Estimates for ideal, clean interfaces

Calculations on a ZrSi(010)/Ba2OTe(001) stack with ML-r2SCAN+rVV10 (remark: this method failed a lab check: work of separation) yield an interface separation energy of 0.47 J/m². With ML-r2SCAN+rVV10, we obtain for Pm-3m CoAl(111) on Fm-3m Tl2PtCl6(111) (remark: this method failed a lab check: work of separation) an interface separation energy of 1.49 J/m². With ML-r2SCAN+rVV10, we obtain for a cubic ZrO2(111)/B6P(01-12) stack an interface separation energy of 1.94 J/m². With ML-r2SCAN+rVV10, we obtain for a LaMg3(111)/Rh(111) stack an interface separation energy of 3.78 J/m². With ML-r2SCAN+rVV10, we obtain for TiSi-ended Ti5Si3(0001) with an Au(111) overlayer (remark: this method has passed no lab check, and failed one on pairs that react) a work of interfacial separation per unit area of 2.58 J/m². Calculations on a RuO2(100)/HfGeO4(112) stack with ML-r2SCAN+rVV10 (remark: this method failed a lab check: work of separation) yield an interface separation energy of 1.85 J/m². Calculations on a PdTe(10-10)/Sb2Te(0001) stack with ML-r2SCAN+rVV10 yield an interface separation energy of 0.39 J/m². With ML-r2SCAN+rVV10, we obtain for P63/mcm Ta5N6(10-10) on Pnma SrGd2O4(001) (remark: this method failed a lab check: work of separation) an interface separation energy of 2 J/m². Calculations on R-3m Sb2Te3(0001) on Fm-3m Cs2PbCl6(111) with ML-r2SCAN+rVV10 yield an interface separation energy of 0.24 J/m². Calculations on a TiAl3(112)/KBrO3(11-20) stack with ML-r2SCAN+rVV10 (remark: this method failed a lab check: work of separation) yield an interface separation energy of 5.22 J/m². Calculations on an InGaSb2(100) [zincblende (110)]/AlInP2(112) [zincblende (110)] stack with ML-r2SCAN+rVV10 yield an interface separation energy of 0.74 J/m². With ML-r2SCAN+rVV10, we obtain for R-3m NaTmS2(10-14) on Pnma Ca2Sn(001) an interface separation energy of 1.01 J/m². Calculations on a Pt2Si(100)/LaOF(001) stack with ML-r2SCAN+rVV10 (remark: this method failed a lab check: work of separation) yield an interface separation energy of 0.85 J/m². Calculations on P63/mmc Co(10-11) on P21/c MoO2(10-1) with ML-r2SCAN+rVV10 yield an interface separation energy of 2.15 J/m². Calculations on TaB(111) with a Sr(111) overlayer with ML-r2SCAN+rVV10 (remark: this method has passed no lab check, and failed one on pairs that react) yield a work of interfacial separation per unit area of 2.07 J/m². Calculations on a V5Si3(100)/Ir(100) stack with ML-r2SCAN+rVV10 yield an interface separation energy of 6.04 J/m². With ML-r2SCAN+rVV10, we obtain for a Cu6Sn5(100)/La2Pd2O5(111) stack (remark: this method failed a lab check: work of separation) an interface separation energy of 1.67 J/m². Calculations on KMgF3(110) with a Be(0001) overlayer with ML-r2SCAN+rVV10 (remark: this method failed a lab check: a work of adhesion's change between two substrates) yield a work of interfacial separation per unit area of 0.55 J/m². With ML-r2SCAN+rVV10, we obtain for a Cr2AlC(0001)/ZnTiO3(10-14) stack (remark: this method failed a lab check: work of separation) an interface separation energy of 2.4 J/m². Calculations on a NdPt2(111)/Hf2Ge(112) stack with ML-r2SCAN+rVV10 yield an interface separation energy of 4.06 J/m². With ML-r2SCAN+rVV10, we obtain for a MgGeO3(110)/Ba2ZnO3(001) stack an interface separation energy of 1.34 J/m². Calculations on a Nb5N6(0001)/NiCl2(0001) stack with ML-r2SCAN+rVV10 (remark: this method failed a lab check: work of separation) yield an interface separation energy of 0.83 J/m². With ML-r2SCAN+rVV10, we obtain for a TaIrTe4(001)/Bi2GeTe4(0001) stack (remark: this method failed a lab check: work of separation) an interface separation energy of 0.26 J/m². Calculations on a TiH2(112)/NiS(11-20) stack with ML-r2SCAN+rVV10 yield an interface separation energy of 1.93 J/m².